Predictions of a model fitted to DFT for real and hypothetical materials.

crystal  space group  system  theory  remark  result
amorphous Pb20.3B14.1Al9.7O55.9  -  -  ML-r2SCAN+rVV10  a learned potential made the glass  Young's modulus 41.0 GPa
CsMg2O6  P-31m  O vacancy  ML-DD-RSH-CAM  further charges may be stable  transition level above valence band (0/-1) 4.14 eV
BaMg2As2(10-11) grown on trigonal Si3N4(10-10)  -  -  ML-r2SCAN+rVV10  this method failed a lab check  work of separation 1.77 J/m²
SiO2–PbSn interface  -  -  ML-r2SCAN meta-GGA  a learned potential made the glass  unrelaxed work of separation 0.04 J/m²